crystal; space group; theory; interband contribution to ε2 at 1.25 eV
cubic Ag1 Pd1 Si1 Zn1; F4̄3m, No. 216; ML-DFT-r2SCAN; 7.0